A fitted model's guesses for possibly hypothetical materials (not simulated directly):

CsMoO7Sb2 (P21/c); ML-r2SCAN+U; formation energy -1.80 eV/atom
GeSc2Se (R-3m); ML-r2SCAN+rVV10; formation energy -1.44 eV/atom